| formula | method | specific interface energy γi [J/m²] |
|---|---|---|
| BeTe(001) with a RhSi overlayer | ML-r2SCAN | 1.5 |
| GaAs(110) with a LaPd3 overlayer | ML-r2SCAN | 0.1 |